# Neural-network predictions for materials that may not exist (not calculations)

Within ML-r²SCAN, Ti3Mg2 (1 1 2) (I4/mmm) is found to have an E_vac − E_F of 3.73 eV.
trimanganese silicide (1 0 1) (I4mm) was studied in ML-r²SCAN, where its E_vac − E_F equals 3.99 eV.
ZrInSi (0 1 2) (Pmma) was studied in ML-r²SCAN, where its E_vac − E_F equals 4.12 eV.
The (001) surface of Ti2SeC (P4/mmm) was studied in ML-r²SCAN, where its E_vac − E_F equals 4.49 eV.
Within ML-r2SCAN+U, Ba2Gd2Co4O11 (1 1 1) (P2/m) is found to have an E_vac − E_F of 4.48 eV.
Within ML-PBEsol, ordered Ba0.5Sr0.5RhN (1 1 2) (P-4m2) is found to have an E_vac − E_F of 2.86 eV.
Within ML-r²SCAN, GeReSi2 (1 0 2) (P2_1) is found to have an E_vac − E_F of 4.71 eV.
Within ML-r²SCAN, the (10-10) surface of Sc2TiN3 (P-3m1) is found to have an E_vac − E_F of 3.39 eV.